Surrogate-model predictions

AgMg(110) deposited on Zr-ended aluminium diboride-type zirconium diboride (0001) / ML-r2SCAN+rVV10 (remark: this method has passed no lab check, and failed one on pairs that react) / work of separation 2.75 J/m2
AlInN<sub>2</sub>(010) [Pmc2<sub>1</sub>] [wurtzite (10-10)]/magnesium titanate (01-12) [R-3] interface / ML-r2SCAN+rVV10 / work of separation 1.31 J/m2
Pm-3m Cu3Au(111) on Fm-3m Ir2P(100) / ML-r2SCAN+rVV10 / work of separation 3.85 J/m2
Ir<sub>3</sub>Si(001) [I4/mcm]/zirconium digermanide (010) [Cmcm] interface / ML-r2SCAN+rVV10 / work of separation 5.33 J/m2
Ir<sub>2</sub>Si(010) [Pnma]/sodium lutetium sulfide (10-14) [R-3m] interface / ML-r2SCAN+rVV10 (remark: this method failed a lab check: work of separation) / work of separation 1.22 J/m2
I4/mcm SrS2(001) on Fm-3m MnO(100) / ML-r2SCAN+rVV10 / work of separation 0.74 J/m2
tantalum diarsenide (20-1) [C2/m]/titanium diantimonide (101) [I4/mcm] interface / ML-r2SCAN+rVV10 / work of separation 1.77 J/m2
lithium hexafluorozirconate (10-10) [P-31m]/indium fluoride (0001) [R-3c] interface / ML-r2SCAN+rVV10 / work of separation 0.44 J/m2
R32 Ni3Se2(01-12) on Pa-3 PtP2(100) / ML-r2SCAN+rVV10 (remark: this method failed a lab check: work of separation) / work of separation 1.66 J/m2
Fe<sub>3</sub>Al<sub>2</sub>Si<sub>4</sub>(010) [Cmcm]/iron(110) [Im-3m] interface / ML-r2SCAN+rVV10 / work of separation 3.96 J/m2
HfMo<sub>2</sub>(100) [Fd-3m]/AuSn(0001) [P6<sub>3</sub>/mmc] interface / ML-r2SCAN+rVV10 / work of separation 3.83 J/m2
lithium(110) deposited on B-ended aluminium diboride-type aluminum diboride (0001) / ML-r2SCAN+rVV10 (remark: this method has passed no lab check, and failed one on pairs that react) / work of separation 3.57 J/m2
Zr<sub>5</sub>Ge<sub>3</sub>(10-10) [P6<sub>3</sub>/mcm]/Ta<sub>5</sub>B<sub>6</sub>(010) [Cmmm] interface / ML-r2SCAN+rVV10 / work of separation 4.62 J/m2
Fm-3m TiN(100) on Pnnm FeP2(101) / ML-r2SCAN+rVV10 (remark: this method failed a lab check: work of separation) / work of separation 1.67 J/m2
Cmcm Pd3S(001) on P42/mnm RuO2(110) / ML-r2SCAN+rVV10 / work of separation 1.49 J/m2
trinickel silicide (111) [Pm-3m]/V<sub>6</sub>C<sub>5</sub>(0001) [P3<sub>1</sub>12] interface / ML-r2SCAN+rVV10 / work of separation 5.08 J/m2
indium(110) [I4/mmm]/YCuS<sub>2</sub>(100) [Pnma] interface / ML-r2SCAN+rVV10 (remark: this method failed a lab check: work of separation) / work of separation 0.57 J/m2
platinum diselenide (0001) [P-3m1]/LaPt<sub>2</sub>(111) [Fd-3m] interface / ML-r2SCAN+rVV10 / work of separation 1.7 J/m2
Ti<sub>3</sub>AlN(110) [Pm-3m]/Gd<sub>3</sub>BiO<sub>3</sub>(100) [C2/m] interface / ML-r2SCAN+rVV10 (remark: this method failed a lab check: work of separation) / work of separation 2.86 J/m2
P63mc CdBr2(0001) [4H polytype] on Fm-3m Rb2PbCl6(111) / ML-r2SCAN+rVV10 / work of separation 0.2 J/m2
Sr<sub>3</sub>As<sub>4</sub>(110) [Fdd2]/praseodymium oxychloride (001) [P4/nmm] interface / ML-r2SCAN+rVV10 / work of separation 0.46 J/m2
gallium(010) deposited on silicon nitride (10−10) (β-silicon nitride type) / ML-r2SCAN+rVV10 (remark: this method failed its lab check) / work of separation 1.78 J/m2
cesium lead bromide (100) [Pm-3m]/strontium hafnate (001) [Pnma] interface / ML-r2SCAN+rVV10 / work of separation 0.83 J/m2
titanium(0001) [P6<sub>3</sub>/mmc]/germanium telluride (11-20) [R3m] interface / ML-r2SCAN+rVV10 (remark: this method failed a lab check: work of separation) / work of separation 2.75 J/m2